Output of a DFT surrogate (not first-principles results).

Crystal & Space group & Method & Result \\
\hline
Mo1 Se6 W2 & P$\bar{6}$m2 & ML-r²SCAN+rVV10 & effective mass of electrons 0.70 m_0 \\
Ba2 P3 & Pnna & ML-HSE06 & predicted bandgap 0.05 eV \\